Surrogate-model predictions for real and hypothetical materials (not simulated directly)

With ML-r2SCAN+rVV10 with HSE06 band edges, we obtain for the NaCl-type LiH(100)/wurtz-stannite Cu$_{2}$HgSiSe$_{4}$(010) interface an E$_{v}$(film) - E$_{v}$(substrate) of -0.21 eV.
Calculations on the hexagonal WSe$_{2}$(0001)/orthorhombic RuSb$_{2}$(101) interface with ML-r2SCAN+rVV10 with HSE06 band edges yield an E$_{v}$(film) - E$_{v}$(substrate) of -0.51 eV.
With ML-r2SCAN+rVV10 with HSE06 band edges, we obtain for the cubic MgAl$_{2}$O$_{4}$(110)/TiO$_{2}$(100) (P4$_{2}$/mnm) interface an E$_{v}$(film) - E$_{v}$(substrate) of -0.38 eV.
With ML-r2SCAN+rVV10 with HSE06 band edges, we obtain for the cubic Bi$_{2}$Sn$_{2}$O$_{7}$(110)/orthorhombic AlInN$_{2}$(010) [wurtzite (10-10)] interface, coincidence cell 2 an E$_{v}$(film) - E$_{v}$(substrate) of -0.83 eV.
Calculations on the cubic CaTe(100)/cubic Ge(110) interface with ML-r2SCAN+rVV10 with HSE06 band edges yield an E$_{v}$(film) - E$_{v}$(substrate) of -1.14 eV.
Calculations on the 4H-CdBr$_{2}$(0001) [4H polytype]/monoclinic Pb$_{2}$O$_{3}$(100) interface with ML-r2SCAN+rVV10 with HSE06 band edges yield an E$_{v}$(film) - E$_{v}$(substrate) of -1.87 eV.
Calculations on Fm-3m Rb2Se(111) on F-43m GaAs(110) with ML-r2SCAN+rVV10 with HSE06 band edges yield an E$_{v}$(film) - E$_{v}$(substrate) of 0.78 eV.
With ML-r2SCAN+rVV10 with HSE06 band edges, we obtain for the SiC(110) (F$\bar{4}$3m)/cubic BaTe(100) interface an E$_{v}$(film) - E$_{v}$(substrate) of -0.36 eV.
Calculations on Pnma SrZrO3(010) on Pnma BaBr2(001), fit 2 with ML-r2SCAN+rVV10 with HSE06 band edges yield an E$_{v}$(film) - E$_{v}$(substrate) of -0.50 eV.
Calculations on Imma Zn2SnO4(101) [spinel (111)] on F-43m GaAs(111)B with ML-r2SCAN+rVV10 with HSE06 band edges yield an E$_{v}$(film) - E$_{v}$(substrate) of -2.49 eV.
With ML-r2SCAN+rVV10 with HSE06 band edges, we obtain for the hexagonal CdSe(0001)A/tetragonal PbClF(001) interface an E$_{v}$(film) - E$_{v}$(substrate) of 2.04 eV.
With ML-r2SCAN+rVV10 with HSE06 band edges, we obtain for the tetragonal Bi$_{2}$OS$_{2}$(001)/cubic PbSe(110) interface an E$_{v}$(film) - E$_{v}$(substrate) of -0.86 eV.
With ML-r2SCAN+rVV10 with HSE06 band edges, we obtain for the cubic Ge(100)/rock-salt KH(100) interface an E$_{v}$(film) - E$_{v}$(substrate) of 2.97 eV.
Calculations on the rhombohedral NiBr$_{2}$(0001)/rhombohedral Bi$_{2}$Te$_{2}$S(0001) interface with ML-r2SCAN+rVV10 with HSE06 band edges yield an E$_{v}$(film) - E$_{v}$(substrate) of -1.80 eV.
With ML-r2SCAN+rVV10 with HSE06 band edges, we obtain for the cubic InSb(110)/orthorhombic KNbO$_{3}$(010) interface an E$_{v}$(film) - E$_{v}$(substrate) of 3.20 eV.
With ML-r2SCAN+rVV10 with HSE06 band edges, we obtain for the hexagonal GaN(11$\bar{2}$0)/cubic CdSe(110) interface, coincidence cell 3 an E$_{v}$(film) - E$_{v}$(substrate) of -0.60 eV.
Calculations on the rhombohedral TlErS$_{2}$(0001)/cubic AlSb(110) interface with ML-r2SCAN+rVV10 with HSE06 band edges (remark: 4f levels left out) yield an E$_{v}$(film) - E$_{v}$(substrate) of 0.42 eV.
With ML-r2SCAN+rVV10 with HSE06 band edges, we obtain for Pnma SrCO3(101) on I-42d AgInS2(101) an E$_{v}$(film) - E$_{v}$(substrate) of -1.80 eV.
Calculations on the β-NaN$_{3}$(11$\bar{2}$0)/orthorhombic Ta$_{3}$I$_{7}$(001) interface with ML-r2SCAN+rVV10 with HSE06 band edges yield an E$_{v}$(film) - E$_{v}$(substrate) of -0.22 eV.
With ML-r2SCAN+rVV10 with HSE06 band edges, we obtain for the orthorhombic Zn$_{2}$SnO$_{4}$(001) [spinel (100)]/rhombohedral RbIO$_{3}$(11$\bar{2}$0) interface an E$_{v}$(film) - E$_{v}$(substrate) of 0.46 eV.
With ML-r2SCAN+rVV10 with HSE06 band edges, we obtain for orthorhombic Ag₂BaSnSe₄ (100) on trigonal PbSb₂O₆ (101̄1) an E$_{v}$(film) - E$_{v}$(substrate) of 2.46 eV.
Calculations on the tetragonal CuGaSe$_{2}$(101)/rhombohedral BaTiO$_{3}$(11$\bar{2}$0) interface with ML-r2SCAN+rVV10 with HSE06 band edges yield an E$_{v}$(film) - E$_{v}$(substrate) of 2.71 eV.
Calculations on the stannite Cu$_{2}$CdGeTe$_{4}$(001)/tetragonal LaOF(001) interface with ML-r2SCAN+rVV10 with HSE06 band edges yield an E$_{v}$(film) - E$_{v}$(substrate) of 2.39 eV.
With ML-r2SCAN+rVV10 with HSE06 band edges, we obtain for the cubic LuNiSb(110)/zircon-type HfSiO$_{4}$(101) interface, coincidence cell 2 an E$_{v}$(film) - E$_{v}$(substrate) of 4.80 eV.